Neural-network predictions for real and hypothetical materials (not simulated directly).

Task: estimate the ML-r²SCAN result for YAg on top of 4H-SiC (0001).
Answer: interface energy 1.3 J m⁻²